Estimated by a model fitted to DFT

Q: What does ML-predicted r2SCAN+rVV10 give for P42/mnm RuIn3(001) on Fm-3m PbTe(100)?
A: The work of separation per unit area is 0.91 J/m².

Q: What does ML-predicted r2SCAN+rVV10 give for Sr(111) on a VN(110) substrate (remark: this method has passed no lab check, and failed one on pairs that react)?
A: The interface separation energy is 2.29 J/m².

Task: estimate the ML-predicted r2SCAN+rVV10 result for I4_1md NbP(101) grown on Fd-3m Si(111) (remark: this method failed a lab check: work of separation).
Answer: work of separation per unit area 2.37 J/m²

Task: estimate the ML-predicted r2SCAN+rVV10 result for Sc(0001) on a TiAl-terminated Ti3AlN(001) substrate (remark: this method has passed no lab check, and failed one on pairs that react).
Answer: interface separation energy 3.03 J/m²

Q: What does ML-predicted r2SCAN+rVV10 give for P6/mmm YB2(10-11) on P63/mmc Pm(0001)?
A: The work of separation per unit area is 2.43 J/m².

Task: estimate the ML-predicted r2SCAN+rVV10 result for I4/mmm Sr3Ti2O7(001) on F-43m LiZnP(110).
Answer: work of separation per unit area 1 J/m²

Q: What does ML-predicted r2SCAN+rVV10 give for P4/mcc NbTe4(100) grown on Pa-3 MgTe2(110) (remark: this method failed a lab check: work of separation)?
A: The work of separation per unit area is 0.41 J/m².

Q: What does ML-predicted r2SCAN+rVV10 give for Pm-3m NbRh3(100) grown on Pnma PtGe(001)?
A: The work of separation per unit area is 3.64 J/m².

Task: estimate the ML-predicted r2SCAN+rVV10 result for Pm-3m LuPd(100) grown on P2_1/c HfO2(11-1) (remark: this method failed a lab check: work of separation).
Answer: work of separation per unit area 2.26 J/m²

Task: estimate the ML-predicted r2SCAN+rVV10 result for C2/c GdNbO4(22-1) grown on Fm-3m CdF2(111).
Answer: work of separation per unit area 1.66 J/m²

Q: What does ML-predicted r2SCAN+rVV10 give for Pm-3m MgAg(100) grown on R-3 Mo3Te4(10-11)?
A: The work of separation per unit area is 1.26 J/m².

Q: What does ML-predicted r2SCAN+rVV10 give for Fm-3m Li2Te(111) grown on P6_3/m LaBr3(10-10)?
A: The work of separation per unit area is 0.3 J/m².

Task: estimate the ML-predicted r2SCAN+rVV10 result for C2/m Ni3Sn4(100) grown on Fm-3m Al(100).
Answer: work of separation per unit area 2.79 J/m²

Task: estimate the ML-predicted r2SCAN+rVV10 result for C2/m Ni3Sn4(001) on F-43m YNiBi(100) (remark: this method failed a lab check: work of separation).
Answer: work of separation per unit area 2.03 J/m²

Task: estimate the ML-predicted r2SCAN+rVV10 result for Fm-3m HoS(100) on R-3m CaCN2(01-12) (remark: this method failed a lab check: work of separation).
Answer: work of separation per unit area 0.77 J/m²

Q: What does ML-predicted r2SCAN+rVV10 give for R-3m RbTmS2(0001) grown on P2/c ZnWO4(110)?
A: The work of separation per unit area is 0.5 J/m².

Q: What does ML-predicted r2SCAN+rVV10 give for Fm-3m LaH2(110) grown on I4/mcm Ta2B(001)?
A: The work of separation per unit area is 1.75 J/m².

Task: estimate the ML-predicted r2SCAN+rVV10 result for Pm-3m LaPb3(100) grown on P4_12_12 SiO2(001) (remark: this method failed a lab check: work of separation).
Answer: work of separation per unit area 1.96 J/m²

Q: What does ML-predicted r2SCAN+rVV10 give for Fm-3m YH2(111) grown on Cc Cu2GeS3(010) (remark: this method failed a lab check: work of separation)?
A: The work of separation per unit area is 1.7 J/m².

Q: What does ML-predicted r2SCAN+rVV10 give for Im-3m Mo(100) grown on C2/m TiO(20-1)?
A: The work of separation per unit area is 3.02 J/m².

Task: estimate the ML-predicted r2SCAN+rVV10 result for P2_1/c HfO2(10-1) grown on R-3m ScAlCO(01-12).
Answer: work of separation per unit area 1.59 J/m²

Q: What does ML-predicted r2SCAN+rVV10 give for R-3m RbHoSe2(0001) grown on P4_12_12 SiO2(101)?
A: The work of separation per unit area is 0.53 J/m².

Q: What does ML-predicted r2SCAN+rVV10 give for P-3m1 PdTe2(0001) on P-6m2 LiPd(0001)?
A: The work of separation per unit area is 2.03 J/m².

Task: estimate the ML-predicted r2SCAN+rVV10 result for P6/mmm ZrB2(11-20) on R-3m RbHoS2(0001) (remark: this method failed a lab check: work of separation).
Answer: work of separation per unit area 0.36 J/m²

Q: What does ML-predicted r2SCAN+rVV10 give for Pm-3m TbZn(100) grown on Fm-3m Pt(100)?
A: The work of separation per unit area is 5.17 J/m².

Q: What does ML-predicted r2SCAN+rVV10 give for Pcca BiGaO3(010) grown on Cmc2_1 Ca3Ti2O7(110)?
A: The work of separation per unit area is 0.66 J/m².

Q: What does ML-predicted r2SCAN+rVV10 give for Pnma PtGe(001) on I41/amd TiO2(112) (remark: this method failed a lab check: work of separation)?
A: The work of separation per unit area is 0.57 J/m².

Task: estimate the ML-predicted r2SCAN+rVV10 result for Co(0001) on a WO3(−101) substrate (remark: this method failed a lab check: a work of adhesion's change between two substrates).
Answer: interface separation energy 1.04 J/m²

Q: What does ML-predicted r2SCAN+rVV10 give for I4_1/amd Mo2N(001) grown on P2_13 PtAl(100)?
A: The work of separation per unit area is 2.79 J/m².

Q: What does ML-predicted r2SCAN+rVV10 give for Im-3m Mo(110) grown on I-42d CuGaSe2(101) (remark: this method failed a lab check: work of separation)?
A: The work of separation per unit area is 2.41 J/m².

Q: What does ML-predicted r2SCAN+rVV10 give for Be(0001) on a MgSiN2(100) substrate (remark: this method failed its lab check)?
A: The interface separation energy is 1.71 J/m².

Q: What does ML-predicted r2SCAN+rVV10 give for P4/mmm PdHg(111) grown on R-3m RbSmS2(10-11) (remark: this method failed a lab check: work of separation)?
A: The work of separation per unit area is 0.84 J/m².